A fitted model's guesses for possibly hypothetical materials.

We ran ML-r²SCAN + SOC on C32H26O8 (space group P-1) and found that its SOC-induced valence-band spin splitting is 0.00 meV. We ran ML-r2SCAN on Y3PtH4 (space group Cmcm) and found that its ρλ is 20.7 ×10⁻¹⁶ Ω m². We ran ML-r2SCAN on Fe6GaAl (space group P4/mmm) and found that its ω_max is 356 cm^-1. When In3BiGa3 (space group P63/m) is calculated with ML-r2SCAN, the ħω_p,min is 6.02 eV.